# ML estimates for possibly hypothetical materials (not calculations)

We ran ML-r2SCAN+rVV10 with HSE06 band edges on a rhombohedral Bi2Se3(0001)/trigonal MgCl2(0001) heterostructure and found that its hole barrier from Bi2Se3 into MgCl2 is 3.17 eV.
When HfAsH (P-6m2, #187) is calculated with ML-r2SCAN, the modulus of rigidity (G) is 113 GPa.